crystal; symmetry; theory; remark; result
Cr2Mo3O12 (chromium molybdate); R-3; ML-r2SCAN; -; hole–LO-phonon Fröhlich coupling αh 6.9
CaRuF6; P1; ML-r2SCAN; -; predicted volume deformation potential of the minimum direct band gap 0.09 eV
Rb6Li2MgBe3H16; P-1; ML-r2SCAN; -; r2SCAN Eg w/o SOC 4.47 eV
Zn2SiS4; P21/c; ML-r2SCAN; -; predicted smallest direct gap including spin–orbit coupling (SOC) 3.38 eV
LaCrNbO6; P-31c; ML-r2SCAN+U; -; valence-band separation Ev1 − Ev2 within the VBM spin channel 0.001 eV
HfAgGeC; P-3m1; ML-r2SCAN; probably metallic, and in good metals electrons carry most of the heat; lower limit of lattice thermal conductivity 0.827 W/m-K
Ca2In3Fe7NiBiRu4; Cm; ML-r2SCAN; -; elastic constant C33 159 GPa
Sc9Ga2CuB12; Cm; ML-r2SCAN; -; longitudinal acoustic velocity 8.45 km s⁻¹